Estimated by a model fitted to DFT

ML-estimated HSE06 gives boron at an yttrium site next to a Ge_Y substitution in bixbyite Y2O3 (remark: shallow levels aren't counted) a transition level above valence band (-1/-2) of 5.05 eV. ML-HSE06 predicts that a complex of In in place of one Mo atom and Ti in place of one Mo atom in bulk 2H-MoS2 (remark: shallow levels aren't counted) has a -1/-2 ionization level above the VBM of 0.4 eV. estimated HSE06 predicts that substitutional P on the Zr site in the first coordination shell of one Cu atom in an interstitial position in ZrSiO4 (I41/amd) (remark: shallow levels aren't counted) has a +4/+3 level, VBM-referenced of 0.04 eV. ML-HSE06 predicts that a tellurium atom occupying an oxygen site beside scandium substituting for hafnium in HfO2 (Pca21) (remark: shallow levels aren't counted) has a location of ε(+5/+3) above the valence band edge of 1 eV. ML-predicted HSE06 predicts that a complex of Fe replacing a Ga atom and interstitial Ga in wurtzite GaN (P63mc) (remark: shallow levels aren't counted) has a transition level above valence band (+3/+2) of 0.6 eV. ML-predicted HSE06 predicts that Be on Hf's site next to C on Hf's site in Hf0.5Zr0.5O2 in hafnia's polar orthorhombic form, with Hf and Zr in alternate (001) planes (remark: shallow levels aren't counted) has a thermodynamic +2/+1 level above the valence band of 0.79 eV. ML-HSE06 gives Ti on Be's site next to interstitial F in bromellite (BeO) (remark: shallow levels aren't counted) a ε(+1/0) referenced to the valence band edge of 4.82 eV. ML-HSE06 gives Cd in place of one Al atom paired with Ti on the Al site in wurtzite AlN (remark: shallow levels aren't counted) a 0/-1 level, VBM-referenced of 4.11 eV.